ML-r2SCAN+rVV10 with HSE06 band edges predicts that monolayer ZrSe2 on Au(100) (remark: this method failed a lab check) has an electron barrier height of 0.29 eV.

ML-r2SCAN+rVV10 with HSE06 band edges predicts that rhombohedral Bi₂Te₂Se (0001) on a cubic Na₂O (110) substrate has a valence-band edge of Bi₂Te₂Se above that of Na₂O of 0.23 eV.

ML-DFT-r2SCAN gives CuLuCaSe₂Po (space group Cmcm) an E_f of -1.45 eV per atom.

ML-r2SCAN with HSE06 band edges predicts that the Zn/β-Ga₂O₃ (2̄01) interface (remark: this method failed a lab check) has an electron barrier height of 0.23 eV.